Surrogate-model predictions

Q: What does ML-predicted HSE06 give for an extra, interstitial copper atom next to an extra, interstitial lithium atom in monoclinic HfO2 [P21/c] (remark: shallow levels aren't counted)?
A: The transition level below conduction band (+2/0) is 1.17 eV.

Q: What does estimated HSE06 give for the nearest-neighbour configuration of one Sb atom in place of a host C atom and the N_C substitutional defect in diamond (C) (remark: shallow levels aren't counted)?
A: The thermodynamic charge transition level (+1/0) from the valence band is 2.87 eV.

Q: What does ML-HSE06 give for the W_Ga-Li_i complex in zinc-blende GaAs?
A: The neutral-state association energy is 0.63 eV.

Q: What does surrogate r2SCAN give for the Cd interstitial in the +1 charge state in SiC [P63mc] (4H)?
A: The activation energy for migration is 1.16 eV.

Task: estimate the ML-estimated HSE06 result for the Re-on-Zr substitution with one Si atom in place of a host Zr atom as its nearest neighbour in monoclinic ZrO2 [P21/c] (remark: shallow levels aren't counted).
Answer: transition level above valence band (+3/+2) 2.41 eV

Q: What does ML-HSE06 give for Ge at a site normally held by In and Ge occupying one In site on neighbouring sites in bixbyite In2O3?
A: The neutral binding energy is -0.3 eV.

Task: estimate the ML-predicted HSE06 result for the In_Ga-Ni_i complex in β-Ga2O3 (remark: shallow levels aren't counted).
Answer: position of the +2/+1 level above the VBM 2.43 eV

Task: estimate the ML-HSE06 result for tantalum in place of one silicon atom beside substitutional rhenium on the silicon sublattice in β-Si3N4 [P63/m].
Answer: binding energy (positive if they attract) (Re_Si(-2) + Ta_Si(-1) → Re_Si–Ta_Si(-3)) 0.68 eV

Q: What does surrogate HSE06 give for As on N's site next to interstitial Ni in sinoite (Si2N2O)?
A: The equilibrium binding energy at the valence band's top is -0.55 eV.

Task: estimate the ML-predicted HSE06 result for the Ca_Zr-H_i complex in HfZrO4 [Pc] (an ordered alloy).
Answer: binding energy in the neutral charge state 4.3 eV

Task: estimate the ML-HSE06 result for one As atom in place of a host N atom next to the Be-on-Al substitution in 2H-AlN.
Answer: stabilization energy of the pair in As_N(+1) + Be_Al(0) → As_N–Be_Al(+1) 2.21 eV

Task: estimate the surrogate HSE06 result for a single Nb atom replacing Ga directly beside a single Cd atom replacing Ga in wurtzite GaN (remark: shallow levels aren't counted).
Answer: +1/0 charge-state transition energy above the VBM 2.54 eV